FePS4 (Pnma), (101) surface | ML-r²SCAN+U | surface energy: 0.15 J/m²
RhPb₂/InP(100) interface | ML-r2SCAN | interface energy: 0.54 J/m²
BiCrO₄Cl (31-1) surface (C2/m) | ML-r2SCAN | adsorption energy of H by r2SCAN: -0.60 eV
GaPOSe₃ (P1) | ML-r2SCAN | bulk modulus: 23.2 GPa
SiC(110) (zinc blende structure) covered by Pd(001) | ML-r²SCAN+rVV10 with HSE06 band edges | electron barrier: 0.94 eV
InAsP (6.25% P)–In₀.₈₇₅Ga₀.₁₂₅As₀.₃₁₂₅P₀.₆₈₇₅ heterointerface, strained to In₀.₃₇₅Ga₀.₆₂₅As (001) | ML-HSE06 with spin–orbit coupling (remark: this method failed a lab check) | hole barrier from the first layer into the second: 0.40 eV
sodium tantalate (R3c), neutral Ta vacancy, tantalum-rich environment | ML-r2SCAN | formation energy: 15.76 eV
I4/mcm Pt3Ge(112) on Pmc21 AlInN2(010) [wurtzite (10-10)] | ML-r²SCAN+rVV10 (remark: this method failed a lab check) | work of separation: 2.67 J/m²
BaYPuO₆ (P-31c) | ML-r²SCAN+U | predicted band gap: 2.21 eV
C₁₅H₂₁BrO₂ (P2₁) | ML-r²SCAN+rVV10 | shear modulus: 4.89 GPa
Ag₂ZnHfS₄ (Pmn2₁), N at the S position | ML-r²SCAN with HSE06 band edges (remark: further charges may be stable) | transition level above valence band (0/-1): 0.45 eV
NiTm₂Sb₂ (114) surface (I4/mmm) | ML-r²SCAN+rVV10 | surface energy: 1.11 J/m²